Approximate values from a learned model for real and hypothetical materials.

With ML-r2SCAN+rVV10 with HSE06 band edges, we obtain for ZrO2-terminated barium zirconate (001) covered by titanium nitride (001) an electron barrier of 0.7 eV.
Calculations on calcium fluoride (110) covered by scandium trialuminide (111) with ML-r2SCAN+rVV10 with HSE06 band edges yield an electron barrier of 3.3 eV.
Calculations on zinc fluoride (110) covered by vanadium(110) with ML-r2SCAN+rVV10 with HSE06 band edges yield an electron barrier of 1.3 eV.
Calculations on tin dioxide (110) covered by molybdenum(110) with ML-r2SCAN+rVV10 with HSE06 band edges yield an electron barrier of -0.4 eV.
Calculations on thorium dioxide (111) covered by gallium(010) with ML-r2SCAN+rVV10 with HSE06 band edges yield an electron barrier of 2.5 eV.
With ML-r2SCAN+rVV10 with HSE06 band edges, we obtain for beryllium oxide (11−20) covered by Cu$_{3}$Au(111) an electron barrier of 5.3 eV.
With ML-r2SCAN+rVV10 with HSE06 band edges, we obtain for Al$_{2}$SiO$_{5}$(001) covered by scandium trialuminide (111) an electron barrier of 3.0 eV.
Calculations on vanadium pentoxide (001) covered by aluminum(111) with ML-r2SCAN+rVV10 with HSE06 band edges yield an electron barrier of 0.4 eV.